Estimates, from a fitted model

Columns: ML-estimated static dielectric constant; ML-estimated thermal conductivity [W/(m K)]
Os0.7Co0.3P2 | 25, 19.2
Sr2CaNb2O8 | 26, 1.53
Ca3LaNb3O12 | 34, 1.30
Dy6Ti6Te2O27 | 20, 2.17
CaICl | 6.5, 1.63
Ba2Ti2ZnSi3O13 | 14, 1.80
Mg0.96Fe0.04O1.968 | 7.1, 11.7
Dy2Ce2O7 [Fd-3m] | 21, 5.0
Eu3Nb2CoMoS11 | 18, 1.19
BaNb4O11 | 76, 1.72
CsZr2P3S12 | 10, 1.35
Pb0.4Sn0.6Se [Fm-3m] | 280, 1.52
TlI3 | 12, 0.444
Li3.08Na0.04PO4 | 6.0, 3.36
MoGeO3 | 10, 6.9
SiSnO4 | 9, 19.6
Ca2Lu3Cu2PO11 | 13, 2.39
KBr0.2N0.8O3 | 5.8, 1.08
Na4Co2Si4O13 | 6.8, 2.60
Ca4ScB3O10 | 11, 2.62
Dy3Al5O12 | 11, 9.2
Sr3N2 (strontium nitride) | 17, 2.41
YTaSnSe6 | 25, 1.63
SrHf0.1Ti0.9O3 | 270, 6.6
HoHfTaO6 | 22, 2.57
Be0.17Mg0.83O | 10, 15.1
DyTaIrO6 | 19, 3.22
Li3As0.85S0.15B0.059O4.089 [P2/c] | 6.7, 2.78
Ho3In3WO12 | 25, 1.66
Ba2Y2H16O13 | 9, 1.30
LaHgGaO4 | 16, 2.31
Cs2TeMo3Se12 | 11, 0.76